{"formula": "hexagonal Zr₂RuGa₃", "sg": "P6₃/mmc, No. 194", "case": "neutral Ru vacancy (V_{Ru}), under ruthenium-rich conditions", "xc": "ML-DFT (r2SCAN)", "ΔEf [eV]": 2.09}
{"formula": "Zn(OI)2Br·2H2O", "sg": "C2/c", "xc": "ML-r2SCAN and r2SCAN+rVV10", "optical permittivity ε_opt": 3.98}